Surrogate-model predictions

* Fe(110) on Ga2O3(11−20) (corundum structure): estimated r2SCAN+rVV10 (remark: this method failed a lab check: a work of adhesion's change between two substrates) work of separation (WoS) 2.15 J/m2
* P6/mmm LaGa2(10-12) on I4/mmm In(001): estimated r2SCAN+rVV10 work of interfacial separation 1.77 J/m2
* Mo3Si(100) (Pm-3n)/In(001) (I4/mmm): estimated r2SCAN+rVV10 work of interfacial separation 2.66 J/m2
* Lu(0001) (P6_3/mmc)/AlB2(10-11) (P6/mmm): estimated r2SCAN+rVV10 work of interfacial separation 3.32 J/m2
* Pm-3m ScPd3(110) on Fm-3m PbTe(110): estimated r2SCAN+rVV10 (remark: this method failed a lab check: work of separation) work of interfacial separation 1.88 J/m2
* Fm-3m PtIn2(110) on F-43m ScNiBi(110): estimated r2SCAN+rVV10 (remark: this method failed a lab check: work of separation) work of interfacial separation 2.37 J/m2
* TiO2(100) (P4_2/mnm)/Ba2PbO4(110) (I4/mmm): estimated r2SCAN+rVV10 work of interfacial separation 1.16 J/m2
* TiB(001) (Pnma)/Ag2F(01-11) (P-3m1): estimated r2SCAN+rVV10 work of interfacial separation 3.9 J/m2
* Sc(0001) on KTaO3(110) (cubic perovskite structure): estimated r2SCAN+rVV10 (remark: this method failed a lab check: a work of adhesion's change between two substrates) work of separation (WoS) 2.41 J/m2
* I-42d CuPN2(110) on R-3m RbLaO2(0001): estimated r2SCAN+rVV10 work of interfacial separation 0.51 J/m2
* BaMg2As2(0001) (P-3m1)/CaCd2As2(0001) (P-3m1): estimated r2SCAN+rVV10 work of interfacial separation 1.47 J/m2
* Li(110) (Im-3m)/MgTiO3(0001) (R-3): estimated r2SCAN+rVV10 (remark: this method failed a lab check: work of separation) work of interfacial separation 2.01 J/m2
* TiAl3(112) (I4/mmm)/LaNi2(100) (Fd-3m): estimated r2SCAN+rVV10 work of interfacial separation 3.23 J/m2
* Fe3O4(100) (Fd-3m)/ThGe(100) (Fm-3m): estimated r2SCAN+rVV10 work of interfacial separation 2.05 J/m2
* TiSi2(021) (Cmcm)/Pb(100) (Fm-3m): estimated r2SCAN+rVV10 work of interfacial separation 1.27 J/m2
* Im-3m Fe(110) on P63/mmc LaSeF(0001): estimated r2SCAN+rVV10 (remark: this method failed a lab check: work of separation) work of interfacial separation 0.97 J/m2
* K2SO4(100) (Pnma)/Bi2Se3(0001) (R-3m): estimated r2SCAN+rVV10 work of interfacial separation 0.16 J/m2
* ZrSi2(010) (Cmcm)/LuS(100) (Fm-3m): estimated r2SCAN+rVV10 work of interfacial separation 3.28 J/m2
* YAg(110) (Pm-3m)/Ta5Si3(110) (I4/mcm): estimated r2SCAN+rVV10 work of interfacial separation 3.06 J/m2
* CdTe(110) (F-43m)/BAsO4(100) (I-4): estimated r2SCAN+rVV10 work of interfacial separation 0.4 J/m2
* SrAg5(10-10) (P6/mmm)/ThOSe(001) (P4/nmm): estimated r2SCAN+rVV10 (remark: this method failed a lab check: work of separation) work of interfacial separation 0.99 J/m2
* HoRh(111) (Pm-3m)/Al2O3(0001) (R-3c): estimated r2SCAN+rVV10 (remark: this method failed a lab check: work of separation) work of interfacial separation 3.09 J/m2
* Fd-3m MgAl2O4(110) on R-3 CaSnO3(10-14): estimated r2SCAN+rVV10 work of interfacial separation 1.85 J/m2
* In(101) (I4/mmm)/MgNb2O6(100) (Pbcn): estimated r2SCAN+rVV10 (remark: this method failed a lab check: work of separation) work of interfacial separation 0.85 J/m2
* Pm-3m TiIr3(110) on Fd-3m MgSc2S4(110): estimated r2SCAN+rVV10 (remark: this method failed a lab check: work of separation) work of interfacial separation 2.28 J/m2
* CaCrO4(101) (I4_1/amd)/MgI2(0001) (P-3m1): estimated r2SCAN+rVV10 work of interfacial separation 0.25 J/m2
* P63/mmc TaS2(0001) on I41/a SrMoO4(001): estimated r2SCAN+rVV10 (remark: this method failed a lab check: work of separation) work of interfacial separation 0.26 J/m2
* Tl(0001) (P6_3/mmc)/PtS(100) (P4_2/mmc): estimated r2SCAN+rVV10 (remark: this method failed a lab check: work of separation) work of interfacial separation 1.74 J/m2
* LaCu2(0001) (P6/mmm)/SiS2(100) (Ibam): estimated r2SCAN+rVV10 (remark: this method failed a lab check: work of separation) work of interfacial separation 1.32 J/m2
* YIr2(111) (Fd-3m)/ZrO2(111) (Fm-3m): estimated r2SCAN+rVV10 (remark: this method failed a lab check: work of separation) work of interfacial separation 1.96 J/m2
* interface between Pb(001) and ZrO2-ended BaZrO3(001) (cubic perovskite structure): estimated r2SCAN+rVV10 (remark: this method failed a lab check: a work of adhesion's change between two substrates) work of separation (WoS) 0.53 J/m2
* Al(110) (Fm-3m)/LaCuOSe(100) (P4/nmm): estimated r2SCAN+rVV10 (remark: this method failed a lab check: work of separation) work of interfacial separation 1.47 J/m2